Source of all values: a machine-learned model estimating the named method's output, not calculations or measurements. Some random noise has been added.

For the binding energy (separated minus paired, all defects neutral) of the 1NN complex of an empty Se lattice site with Sc at an interstitial site in bulk 2H-WSe2, estimated HSE06 yields about 1.9 eV.
Going by estimated HSE06, the binding energy (drop in energy from two distant neutral defects to one neutral pair) for Te substituting for S and C at an interstitial site in adjacent positions in the bulk 2H-MoS2 lattice should be -0.7 eV.
Estimated defect-pair binding energy for a defect pair in SiGe, ordered as zinc blende (the real alloy is random) with a vacancy on the Ge sublattice next to one Sb atom in place of a host Ge atom (remark: all defects neutral) (estimated HSE06): 1.5 eV.
Note on a pair of adjacent defects in SiGe, ordered as zinc blende (the real alloy is random) comprising substitutional Sn on the Ge site and the W_i defect: pairing energy (isolated neutral defects minus neutral pair, positive if bound) with estimated HSE06 is 0.3 eV.
